amorphous Ga45In31Hf24 oxide was studied in ML-r2SCAN+rVV10 (remark: a learned potential made the glass), where its E<sub>form</sub> equals -2.39 eV atom⁻¹.

Within ML-DFT-r2SCAN, amorphous Co74Zr20B6 (remark: a learned potential made the glass) is found to have an E<sub>form</sub> of -0.04 eV atom⁻¹.

Within ML-r2SCAN+rVV10, amorphous B62N38 at 3.112 g/cm³ (remark: a learned potential made the glass) is found to have an E<sub>form</sub> of -0.54 eV atom⁻¹.

Within ML-r2SCAN+rVV10, amorphous Co64P20Hf16 oxide (remark: a learned potential made the glass) is found to have an E<sub>form</sub> of -2.38 eV atom⁻¹.

non-crystalline Hf<sub>29.6</sub>La<sub>10.4</sub>O<sub>30</sub>N<sub>30</sub> was studied in ML-r2SCAN+rVV10 (remark: a learned potential made the glass), where its E<sub>form</sub> equals -2.70 eV atom⁻¹.

amorphous Ca45Al40B15 oxide was studied in ML-r2SCAN+rVV10 (remark: a learned potential made the glass), where its E<sub>form</sub> equals -3.18 eV atom⁻¹.

Within ML-r2SCAN+rVV10, non-crystalline Hf<sub>21.8</sub>Lu<sub>4.8</sub>Al<sub>3.8</sub>Ta<sub>3.8</sub>O<sub>65.9</sub> (remark: a learned potential made the glass) is found to have an E<sub>form</sub> of -3.62 eV atom⁻¹.

amorphous Al45Lu31Nb24 oxynitride with 5% N was studied in ML-r2SCAN+rVV10 (remark: a learned potential made the glass), where its E<sub>form</sub> equals -3.21 eV atom⁻¹.